Machine-learning estimates, not calculations

[ML-r2SCAN+rVV10] YSF(0001) with a TaSe₃(10-1) overlayer (remark: this method failed a lab check: work of separation): W_sep = 0.2 J m⁻²
[ML-r2SCAN+rVV10] Pm-3m PrMg(100) on R-3 SbI3(0001) (remark: this method failed a lab check: work of separation): W_sep = 1.8 J m⁻²